RhDy2Ru3 (P4/mmm, #123) by ML-DFT (r2SCAN) -> resistivity times mean free path along worst axis 16 ×10⁻¹⁶ Ω m²